compound & space group & method & enthalpy of formation [eV per atom] \\
\hline
Mg2SiTe7Au2 & I4mm & ML-r²SCAN+rVV10 & -0.29 \\
Ag3 Na1 O6 Ti2 & P4/mnc, No. 128 & ML-r²SCAN & -1.96 \\